Approximate values from a learned model for known or invented materials (not first-principles results).

ML-DFT-r2SCAN run on K2S (Fm-3m) finished: predicted bandgap = 2.81 eV
ML-DFT-r2SCAN run on crystalline W3Rh/Al2O3, interfacial oxygen 2 nm⁻² (remark: a learned potential made the glass; this method failed a lab check) finished: metal gate effective work function = 4.51 eV
ML-DFT-r2SCAN run on Li2S·5H2O (Cmcm, no. 63) finished: high-frequency dielectric constant ε∞ (r2SCAN) = 2.55
ML-DFT-HSE06 run on scandium aluminum phosphide ScAl3P4 (Cm, no. 8), point defect Mn_Sc (remark: further charges may be stable) finished: ε(-1/0) − Ev = 0.93 eV
ML-DFT-r2SCAN run on Ti2CN (P4/mmm, no. 123), C and N on each other's sites, charge: 0 finished: antisite pair formation energy (nearby sites) = -0.03 eV
ML-DFT-r2SCAN run on V dissolved in Ir at 400 K finished: segregation free energy at grain boundaries (ΔF_seg) = -0.16 eV
ML-r²SCAN+U run on Mg11V5O16 (P4/mmm) finished: valence-band hole effective mass = 8.8 m_e
ML-r²SCAN with hybrid band edges, after melting in r²SCAN run on Sc0.9Lu0.1O1.5 on a SiGe substrate (remark: this method failed a lab check) finished: conduction band offset ΔEc (positive if lower in SiGe) = 2.07 eV
ML-DFT-r2SCAN run on Na2Pr2B2SO10 (P21/c, no. 14) finished: ε(0) = 9.5
ML-r²SCAN+rVV10 with HSE06 band edges run on interface between Ru(0001) and ZnWO4(010) finished: Schottky barrier Φn = 0.58 eV
ML-DFT-HSE06 run on amorphous As13Si9Se78 (remark: a learned potential made the glass) finished: predicted Eg excluding tail states = 2.32 eV
ML-DFT-r2SCAN run on KIn3(SO4)2(OH)6 (R-3m, no. 166) finished: valence-band hole effective mass = 4.4 m_e
ML-r²SCAN with hybrid band edges run on B2Hf2O7 on a GaN substrate (remark: a learned potential made the glass; this method failed a lab check) finished: conduction band offset ΔEc (positive if lower in GaN) = 2.83 eV
ML-r²SCAN+rVV10 run on tetragonal ZrO2(001) covered by Al(111), lattice match 2 (remark: this method failed a lab check) finished: interfacial work of separation = 1.17 J/m^2
ML-r²SCAN+rVV10 with HSE06 band edges run on Pt3Si(110) on BeO(10-10) (remark: this method failed a lab check) finished: Schottky barrier Φn = 5.52 eV
ML-DFT-r2SCAN run on strontium yttrium cobalt silicide Sr5YCo6Si9 (Cmme, no. 67) finished: Drude plasma energy ħΩ_p = 2.23 eV